Predictions of a model fitted to DFT for possibly hypothetical materials (not calculations):

When In2CuF12 (space group P-1) is calculated with ML-r²SCAN+rVV10, the energy separation to the next conduction band of the same spin is 0.63 eV. When LiCeB12 (space group P4mm) is calculated with ML-r2SCAN, the interband part of Im ε(ω) at a photon energy of 1 eV is 4.82.